Calculated results with some random noise added

Calculations on a Mg<sub>Hf</sub>-F<sub>O</sub> pair in ferroelectric orthorhombic hafnium oxide with approximate HSE06 yield a complex binding energy for F<sub>O</sub>[+] + Mg<sub>Hf</sub>[2-] → (F<sub>O</sub>-Mg<sub>Hf</sub>)[-] (positive = bound) of 0.35 eV.

Calculations on a Si<sub>C</sub>-C<sub>Si</sub> pair in 4H-silicon carbide with approximate HSE06 yield a transition level ε(+/0) measured from the VBM of 0.54 eV.